Estimates, from a fitted model

ML-estimated band gap [electron-volts]:
In1.31Ga0.69HgSe4 1.65
ZnInPS 2.12
Na8AlSi3AgSe12 2.73
CsGa0.97Al0.03S3 2.89
RbEu2Tl2Br7 2.55
Mo2WO6 0.84
Sr1.9Ca0.1NiWO6 [No. 87] 3.16
Mg2Ge0.76Si0.24 0.70
CeP2In2O8 [No. 74] 2.92
Ca0.95Sr0.05Cu2WO6 2.23
Ba5B3S9F 3.31
AgZn2AlSe4 2.37
CsAuBr2.97Cl0.03 1.49
Fe(PS2)3 1.79
Ag1.57Cu1.43PS4 2.40
La2ZnO2Cu2S2 2.45
K0.6Rb1.4ZnBr4 5.08
CsHgSbO3 2.91
NiBTe3 [No. 12] 0.39
TlAgS2 1.31
Ba2V2(STe5)3 0.54
CeRb2Sb2S7 1.70
Ba2VNO3 2.38
EuAg2HfTe4 1.05
Si0.06Ge0.94O2 5.01
Mg0.74Mn0.26GeN2 3.19
La0.9Ca0.1P 0.59
Ca0.19CsMg0.81H3 4.18
Cr0.06In0.94GaTe3 0.95
Ba3Tb2Sb4Se16 1.27
Gd2Se2O9 5.04
Cd0.25Hg0.75S 1.09